Approximate values from a learned model for possibly hypothetical materials.

ML-r2SCAN meta-GGA predicts that Rb4OTe(100) (space group Cmcm) has an ionization energy of 1.96 eV.

ML-r2SCAN+rVV10 gives ordered Mg0.5Cd0.5In2Se2S2(110) (space group F-43m) an ionization energy of 6.01 eV.